* hexagonal GeS₂(0001) with a monoclinic MoO₂(101̄) overlayer: ML-r²SCAN+rVV10 with HSE06 band edges (remark: this method failed a lab check) electron barrier 0.5 eV
* Pd₃Sn/4H-SiC(0001) interface: ML-r²SCAN with HSE06 band edges (remark: this method failed a lab check) electron barrier 1.5 eV
* Y6Pd5Zn (Cmmm): ML-r2SCAN meta-GGA shear modulus 33 GPa
* amorphous SiO₂/HfO₂ stack with an oxide layer whose cations are 50% calcium and 50% samarium: ML-r2SCAN meta-GGA (remark: a learned potential made the glass; this method failed a lab check; the HfO2 is largely crystalline) threshold shift -0.72 V